Machine-learning estimates, not calculations

Q: What does surrogate HSE06 give for substitutional Be on the B sublattice diffusing with a B vacancy [-4] in BAs (zinc-blende)?
A: The kinetic barrier to long-range diffusion is 3.44 eV.

Q: What does ML-predicted HSE06 give for the -3 state of vacancy-mediated Lu_Ga (V_Ga partner) in GaN in P63mc (wurtzite)?
A: The diffusion barrier is 2.49 eV.

Q: What does ML-estimated HSE06 give for interstitial Ti diffusion in InGaZnO4 in P2/m (ordered crystalline, charge +2)?
A: The diffusion barrier is 1.11 eV.

Q: What does estimated r2SCAN give for Ca_N with a neighbouring V_N in TaN (WC-type)?
A: The energy barrier for diffusion (excluding formation) is 4.35 eV.